Machine-learning estimates, not calculations

Within ML-predicted r²SCAN+rVV10, a Ca2Ge(001)/LaN(100) junction is found to have an interfacial work of separation of 0.84 J/m2.

Cu(111) on top of Ca-terminated orthorhombic perovskite-structured CaSnO3(010) was studied in ML-predicted r²SCAN+rVV10 (remark: this method failed a lab check: a work of adhesion's change between two substrates), where its interfacial work of separation equals 0.98 J/m2.

Within ML-predicted r²SCAN+rVV10, a BaNbO3(100)/LiF(100) junction (remark: this method failed a lab check: work of separation) is found to have an interfacial work of separation of 1.4 J/m2.

Within ML-predicted r²SCAN+rVV10, P21/m MoTe2(001) on Pmna PdP2O6(010) (remark: this method failed a lab check: work of separation) is found to have an interfacial work of separation of 0.25 J/m2.

Within ML-predicted r²SCAN+rVV10, a TaMoN(001)/Ag2GeS3(010) junction (remark: this method failed a lab check: work of separation) is found to have an interfacial work of separation of 1.59 J/m2.

Within ML-predicted r²SCAN+rVV10, K(110) on top of α-MoB-structured MoB(110) (remark: this method has passed no lab check, and failed one on pairs that react) is found to have an interfacial work of separation of 1.24 J/m2.

Zn(0001) on top of SiO2(111) (α-cristobalite type) was studied in ML-predicted r²SCAN+rVV10 (remark: this method failed a lab check: a work of adhesion's change between two substrates), where its interfacial work of separation equals 0.35 J/m2.

a ScSb(100)/LaRu2(100) junction was studied in ML-predicted r²SCAN+rVV10, where its interfacial work of separation equals 1.99 J/m2.

Within ML-predicted r²SCAN+rVV10, a CoAl(110)/TaIrTe4(001) junction is found to have an interfacial work of separation of 0.98 J/m2.

K(110) on top of rutile-structured ZnF2(110) was studied in ML-predicted r²SCAN+rVV10 (remark: this method failed a lab check: a work of adhesion's change between two substrates), where its interfacial work of separation equals 0.84 J/m2.

Within ML-predicted r²SCAN+rVV10, a Ti2C(110)/SiC(110) (F-43m) junction (remark: this method failed a lab check: work of separation) is found to have an interfacial work of separation of 5.03 J/m2.

Within ML-predicted r²SCAN+rVV10, a PdCoO2(01-15)/BeS(100) junction (remark: this method failed a lab check: work of separation) is found to have an interfacial work of separation of 2.15 J/m2.

Within ML-predicted r²SCAN+rVV10, Sr(001) on Ta-ended TaN(10−12) (tungsten carbide structure) (remark: this method has passed no lab check, and failed one on pairs that react) is found to have an interfacial work of separation of 1.7 J/m2.

a HoMg(110)/α-W(100) junction was studied in ML-predicted r²SCAN+rVV10, where its interfacial work of separation equals 3.68 J/m2.

a Ru2Si(010)/SrN2O6(110) junction was studied in ML-predicted r²SCAN+rVV10 (remark: this method failed a lab check: work of separation), where its interfacial work of separation equals 0.9 J/m2.

Cmcm ScGe2(021) on F-43m CdS(110) was studied in ML-predicted r²SCAN+rVV10 (remark: this method failed a lab check: work of separation), where its interfacial work of separation equals 0.98 J/m2.

Within ML-predicted r²SCAN+rVV10, an YbIn(100)/CuScO2(11-20) junction (remark: this method failed a lab check: work of separation) is found to have an interfacial work of separation of 1.34 J/m2.

Within ML-predicted r²SCAN+rVV10, a Cu3Sn(100)/TiH2(101) junction is found to have an interfacial work of separation of 1.71 J/m2.

Within ML-predicted r²SCAN+rVV10, a HfC(100)/Nb2B3(010) junction is found to have an interfacial work of separation of 5.31 J/m2.

a Hf2S(10-12)/Cu(111) junction was studied in ML-predicted r²SCAN+rVV10, where its interfacial work of separation equals 3.28 J/m2.

Within ML-predicted r²SCAN+rVV10, Pm-3m YPd3(111) on I-42d SiO2(001) (remark: this method failed a lab check: work of separation) is found to have an interfacial work of separation of 2.25 J/m2.

Within ML-predicted r²SCAN+rVV10, a CuTe(001)/Cu2CdSnS4(001) junction (remark: this method failed a lab check: work of separation) is found to have an interfacial work of separation of 0.28 J/m2.

a NiSi2(110)/LaCuO2(11-20) junction was studied in ML-predicted r²SCAN+rVV10 (remark: this method failed a lab check: work of separation), where its interfacial work of separation equals 0.93 J/m2.

a hexagonal GaN(10-10)/HfO2(001) (Pbca) junction was studied in ML-predicted r²SCAN+rVV10, where its interfacial work of separation equals 1.72 J/m2.

Within ML-predicted r²SCAN+rVV10, Im-3m Cs(100) on P-43m Cu3TaTe4(100) (remark: this method failed a lab check: work of separation) is found to have an interfacial work of separation of 0.89 J/m2.

Fm-3m Ag(100) on Fd-3m LiZn(100) was studied in ML-predicted r²SCAN+rVV10, where its interfacial work of separation equals 1.79 J/m2.

Rh(001) on top of CrB-structured YSi(111) was studied in ML-predicted r²SCAN+rVV10 (remark: this method has passed no lab check, and failed one on pairs that react), where its interfacial work of separation equals 4.05 J/m2.

Within ML-predicted r²SCAN+rVV10, an AgAlSe2(101)/CuInTe2(001) junction is found to have an interfacial work of separation of 0.63 J/m2.

Within ML-predicted r²SCAN+rVV10, Ni(001) on top of BN(110) (zinc blende type) (remark: this method failed its lab check) is found to have an interfacial work of separation of 2.33 J/m2.

Be(0001) on ReO3(110) (rhenium trioxide structure) was studied in ML-predicted r²SCAN+rVV10 (remark: this method has passed no lab check, and failed one on pairs that react), where its interfacial work of separation equals 2.01 J/m2.

a RbHoS2(11-20)/BaO2(001) junction was studied in ML-predicted r²SCAN+rVV10, where its interfacial work of separation equals 0.58 J/m2.

Within ML-predicted r²SCAN+rVV10, Y(0001) on top of wolframite-structured ZnWO4(010) (remark: this method failed a lab check: a work of adhesion's change between two substrates) is found to have an interfacial work of separation of 2.76 J/m2.